Approximate values from a learned model for known or invented materials (not simulated directly).

ML-HSE06 with spin-orbit coupling gives LaZn₃As₃ (space group R3̄) an estimated band gap E_g of 0.92 eV. ML-r2SCAN+rVV10 gives Ba₄Ta₂O₉ (101̄2) (P6₃/m) with a MnS (100) (Fm3̄m) overlayer (remark: this method failed a lab check) a work of separation per unit area of 0.69 J m-2. ML-DFT (r2SCAN) gives the In_Zr + Zr_In antisite pair in Zr₂In (space group I4/mmm) (charge: 0) a swap energy ΔE_swap for two nearby atoms of 1.26 eV. ML-DFT (r2SCAN) predicts that LaCu₂Al₃ (space group P6/mmm) has a bulk modulus K of 99 GPa. ML-DFT (r2SCAN) gives a (1 0 0)-oriented surface of MnSiN₂ (manganese silicon nitride) (space group Pna2₁) (from the bulk band edges) a valence band maximum below the vacuum level of 4.75 eV. ML-r2SCAN with HSE06 band edges predicts that the CuTe/Si (001) interface (remark: this method failed a lab check) has an electron barrier height of 0.37 eV. ML-r2SCAN, quasi-harmonic to first order predicts that La₄ZnC (space group C2/c) has a r²SCAN orientation-averaged coefficient of linear thermal expansion at room temperature of 11.4 ×10⁻⁶ K⁻¹. ML-r2SCAN+rVV10 with HSE06 band edges predicts that a F dopant on a Se site (FSe) in ordered Cs₂Te₁.₅Se₀.₅S (space group P1̄) (remark: further charges may be stable) has a (0/−) CTL above the VBM of 0.81 eV. ML-r2SCAN+rVV10 with HSE06 band edges gives the Ge (100) (Fd3̄m)/ScAuSn (110) (F4̄3m) heterojunction a VBO (film relative to the substrate) of -0.18 eV. ML-r2SCAN+rVV10 predicts that Cs3SiS3 (space group Pmma) has a hole eff. mass of 2.19 m_e. an ML model of the study of a defect (r2SCAN+rVV10, against HSE06's band edges) predicts that interstitial Zn in Sb4Te3S3 (space group Pmc21) (remark: further charges may be stable) has an energy of formation of the defect with the Fermi energy at the gap centre, in the growth limit that favours it of 0.79 eV. ML-r2SCAN+rVV10 predicts that Hf₂ZnCu₁₈Ag₆ (0 1 0) (space group Fmmm) has a WF of 4.46 eV. ML-DFT (r2SCAN) predicts that Bi₂BeF₈ (space group Fm3̄m) has an average electron effective mass of 1.20 m_e. ML-DFT (r2SCAN) predicts that SiTaAlOxNy glass (Si:Ta:Al = 62:22:16, O:N = 76:24) (remark: a learned potential made the glass) has a formation energy of -2.41 eV/atom. ML-DFT (r2SCAN) predicts that CoRuAlPd (space group F4̄3m) has a bulk modulus K of 200 GPa. ML-r2SCAN+rVV10 predicts that LiAuC₂ (112̄2) (space group P6̄m2) has a valence band maximum below the vacuum level of 4.99 eV. ML-DFT (r2SCAN) gives TiCd₂Fe₂Os₂O₁₂ (space group P1̄) a modulus of rigidity (G) of 83 GPa. ML-DFT (r2SCAN) gives Ca16PdPt3 (space group Amm2) a modulus of rigidity (G) of 12.7 GPa. ML-hybrid DFT (HSE06) predicts that KTlGeTe5 (space group P63mc) has an estimated band gap E_g of 0.63 eV. ML-hybrid DFT (HSE06) predicts that a La dopant on a Bi site (LaBi) in Ca₂BiF (space group P2₁/c) (remark: further charges may be stable) has a (0/−) CTL above the VBM of 1.02 eV. ML-DFT (r2SCAN) gives the AuZn/Ge (111) interface an interfacial energy per unit area (γ_int) of 0.59 J m-2. ML-r2SCAN with HSE06 band edges predicts that the BeAu/Ge (111) interface (remark: this method failed a lab check) has an electron barrier height of 0.71 eV. ML-DFT (r2SCAN) predicts that Mn₃SiTc₃GePt₈ (space group I4̄m2) has an E_f of -0.45 eV/atom. ML-r2SCAN+rVV10 predicts that I4/mmm In(101) on Cmc21 MoP2(021) (remark: this method failed a lab check) has a work of separation per unit area of 1.44 J m-2.